Approximate values from a learned model (not calculations)

Formula  Functional  Density [g/cm³]
amorphous As19Sb33S36Te12  an ML model of a learned potential  4.6
amorphous Ti51Si49 oxide  an ML model of a learned potential  3.0
Sr14.2Si13.4Ta11.8O41.3N19.4 glass  an ML model of a learned potential  5.1
gallium-silicon-antimony-selenium-sulfur glass (17 at.% Ga, 15 at.% Si, 29 at.% Sb, 22 at.% Se and 17 at.% S)  an ML model of a learned potential  4.4
arsenic-antimony-tellurium glass (29 at.% As, 22 at.% Sb and 49 at.% Te)  an ML model of a learned potential  5.7
amorphous S84Sc11Ti5 oxide  an ML model of a learned potential  3.0
silicon-arsenic-selenium glass (4 at.% Si, 11 at.% As and 85 at.% Se)  an ML model of a learned potential  4.0
germanium-antimony-tellurium-selenium glass (9 at.% Ge, 6 at.% Sb, 53 at.% Te and 32 at.% Se)  an ML model of a learned potential  5.2